Surrogate-model predictions

CoSi2 (110) [Fm-3m]/InAs (110) [F-43m] interface | ML-r2SCAN+rVV10 (remark: this method failed a lab check: work of separation) | separation work: 1.44 J/m2
SiS2 (010) [Ibam]/ZnIn2Te4 (100) [I-4] interface | ML-r2SCAN+rVV10 | separation work: 0.13 J/m2
IrGe (001) [Pnma]/LaCu2 (0001) [P6/mmm] interface | ML-r2SCAN+rVV10 | separation work: 2.79 J/m2
Nb3Sn (110) [Pm-3n]/CaCl2 (110) [Pnnm] interface | ML-r2SCAN+rVV10 (remark: this method failed a lab check: work of separation) | separation work: 0.85 J/m2
Pd2Si (10-10) [P-62m]/Nb3S4 (10-10) [P63/m] interface | ML-r2SCAN+rVV10 | separation work: 1.83 J/m2
P63/mmc LiO(0001) on P63mc GaN(0001)A | ML-r2SCAN+rVV10 | separation work: 1.77 J/m2
ZnTe (111)A [F-43m]/La2GeI2 (0001) [R-3m] interface | ML-r2SCAN+rVV10 | separation work: 0.22 J/m2
Ni3Sn4 (20-1) [C2/m]/Mo (111) [Im-3m] interface | ML-r2SCAN+rVV10 | separation work: 3.61 J/m2
V2C (110) [Pbcn]/Zr3GeO8 (001) [I-42m] interface | ML-r2SCAN+rVV10 (remark: this method failed a lab check: work of separation) | separation work: 2.82 J/m2
SiO2 (001) [I-42d]/Sb2TeSe2 (0001) [R3m] interface | ML-r2SCAN+rVV10 | separation work: 0.53 J/m2
Nd (0001) [P63/mmc]/MgB2 (0001) [P6/mmm] interface | ML-r2SCAN+rVV10 | separation work: 4.43 J/m2
Nb (110) [Im-3m]/MoP (10-10) [P-6m2] interface | ML-r2SCAN+rVV10 | separation work: 4.62 J/m2
NiSi2 (110) [Fm-3m]/CoAl (110) [Pm-3m] interface | ML-r2SCAN+rVV10 | separation work: 4.35 J/m2
I4/mmm RbAgO(110) on Pnma TaVO5(100) | ML-r2SCAN+rVV10 | separation work: 0.43 J/m2
BaF2 (110) [Fm-3m]/LaTaO4 (001) [P21/c] interface | ML-r2SCAN+rVV10 | separation work: 0.89 J/m2
TiSi2 (010) [Cmcm]/HfH2 (112) [I4/mmm] interface | ML-r2SCAN+rVV10 | separation work: 2.69 J/m2